Machine-learning estimates, not calculations

At the ML-estimated HSE06 level, F on O's site next to Te on O's site in rutile SnO2 (remark: shallow levels aren't counted) shows an energy of the +7/+5 transition below the conduction band bottom of 2.61 eV.